Surrogate-model predictions

[ML-HSE06] ferroelectric orthorhombic HfO2, La substituting for Hf and the Be_Hf substitutional defect on neighbouring sites: association energy for Be_Hf(+1) + La_Hf(-1) → Be_Hf–La_Hf(0) = 1.59 eV
[estimated HSE06] 3C-SiC, N occupying one C site in the first coordination shell of the Ti_C substitutional defect: pair binding energy at total charge +2 = -0.04 eV
[ML-HSE06] monoclinic ZrO2 (P21/c), complex of Ga on the O sublattice and the Fe interstitial at nearest-neighbour separation: binding energy (positive if they attract) (Ga_O(+3) + Fe_i(+2) → Ga_O–Fe_i(+5)) = -0.32 eV